# Surrogate-model predictions for known or invented materials

[ML-r2SCAN+D3] a-Si24Sb19S57 (remark: a learned potential made the glass): formation energy = -0.46 eV/atom
[ML-r2SCAN+D3] a-Si14Sb18Te68 (remark: a learned potential made the glass): formation energy = 0.02 eV/atom
[ML-r2SCAN] a-(MgO)0.59(SiO2)0.3(SrO)0.11 (remark: a learned potential made the glass): formation energy = -2.97 eV/atom
[ML-r2SCAN+D3] a-Ga6Sb22Se72 (remark: a learned potential made the glass): formation energy = -0.14 eV/atom
[ML-r2SCAN] a-(SiO2)0.795(La2O3)0.12(Sc2O3)0.084 (remark: a learned potential made the glass): formation energy = -3.19 eV/atom
[ML-r2SCAN] a-Si0.85Al0.15O1.73N0.13 (remark: a learned potential made the glass): formation energy = -2.77 eV/atom
[ML-r2SCAN+D3] a-Si36Te25Se25S14 (remark: a learned potential made the glass): formation energy = -0.26 eV/atom
[ML-r2SCAN+D3] a-Ge20Si15As18Se6S41 (remark: a learned potential made the glass): formation energy = -0.28 eV/atom
[ML-r2SCAN] a-(SiO2)0.619(Y2O3)0.19(TiO2)0.19 (remark: a learned potential made the glass): formation energy = -3.24 eV/atom
[ML-r2SCAN+D3] a-Ga7As29Sb16Se48 (remark: a learned potential made the glass): formation energy = -0.14 eV/atom
[ML-r2SCAN+D3] amorphous As16Sb9Te75 (remark: a learned potential made the glass): formation energy = 0.10 eV/atom
[ML-r2SCAN+D3] a-Ga10Si30As21Se39 (remark: a learned potential made the glass): formation energy = -0.23 eV/atom
[ML-r2SCAN] amorphous Si65Y30Al5 oxynitride with 23% N (remark: a learned potential made the glass): formation energy = -2.72 eV/atom
[ML-r2SCAN] a-(Y2O3)0.454(La2O3)0.398(SiO2)0.148 (remark: a learned potential made the glass): formation energy = -3.47 eV/atom
[ML-r2SCAN] a-(SiO2)0.764(TiO2)0.188(La2O3)0.047 (remark: a learned potential made the glass): formation energy = -3.02 eV/atom
[ML-r2SCAN] amorphous Si54Ti42Al4 oxide (remark: a learned potential made the glass): formation energy = -2.95 eV/atom
[ML-r2SCAN] a-(Sc2O3)0.459(SiO2)0.459(SrO)0.059(Nb2O5)0.022 (remark: a learned potential made the glass): formation energy = -3.39 eV/atom
[ML-r2SCAN] a-Si0.71Y0.2La0.09O1.006N0.566 (remark: a learned potential made the glass): formation energy = -2.44 eV/atom
[ML-r2SCAN+D3] amorphous As20Se68Ga12 (remark: a learned potential made the glass): formation energy = -0.14 eV/atom
[ML-r2SCAN] a-(SiO2)0.347(ZnO)0.347(Sc2O3)0.156(TiO2)0.15 (remark: a learned potential made the glass): formation energy = -2.91 eV/atom
[ML-r2SCAN+D3] a-Ta9Te91 (remark: a learned potential made the glass): formation energy = 0.02 eV/atom
[ML-r2SCAN+D3] a-Ge11Si26Te26S37 (remark: a learned potential made the glass): formation energy = -0.31 eV/atom
[ML-r2SCAN] a-(SiO2)0.964(Sc2O3)0.036 (remark: a learned potential made the glass): formation energy = -2.96 eV/atom
[ML-r2SCAN+D3] a-Ga32Ge4Te58S6 (remark: a learned potential made the glass): formation energy = -0.23 eV/atom